Estimated by a model fitted to DFT

{"compound": "cubic CoGa(111) deposited on rhombohedral diyttrium carbide (0001)", "method": "ML-estimated r2SCAN+rVV10", "work per unit area to separate the interface into two free surfaces [J/m^2]": 3.22}
{"compound": "P4/mbm YB4(100) on R-3m Ba2PCl(0001)", "method": "ML-estimated r2SCAN+rVV10", "remark": "this method failed a lab check: work of separation", "work per unit area to separate the interface into two free surfaces [J/m^2]": 0.6}
{"compound": "gold(111) bonded to Si-terminated titanium silicon carbide (0001)", "method": "ML-estimated r2SCAN+rVV10", "remark": "this method has passed no lab check, and failed one on pairs that react", "reversible work per unit area to separate the interface into two free surfaces [J/m^2]": 2.84}
{"compound": "Ibam Ti6Ge5(110) on I41md NbAs(001)", "method": "ML-estimated r2SCAN+rVV10", "work per unit area to separate the interface into two free surfaces [J/m^2]": 3.8}
{"compound": "hexagonal rhenium(0001) deposited on cubic cesium hexachloroplatinate (100)", "method": "ML-estimated r2SCAN+rVV10", "remark": "this method failed a lab check: work of separation", "work per unit area to separate the interface into two free surfaces [J/m^2]": 0.41}
{"compound": "I4/mmm NbPd3(101) on Fm-3m Ar(100)", "method": "ML-estimated r2SCAN+rVV10", "remark": "this method failed a lab check: work of separation", "work per unit area to separate the interface into two free surfaces [J/m^2]": 0.29}
{"compound": "orthorhombic Nb5B6(010) deposited on hexagonal chromium disilicide (10-10)", "method": "ML-estimated r2SCAN+rVV10", "remark": "this method failed a lab check: work of separation", "work per unit area to separate the interface into two free surfaces [J/m^2]": 4.66}
{"compound": "trigonal SrMg2Sb2(0001) deposited on trigonal hafnium disulfide (0001)", "method": "ML-estimated r2SCAN+rVV10", "work per unit area to separate the interface into two free surfaces [J/m^2]": 0.44}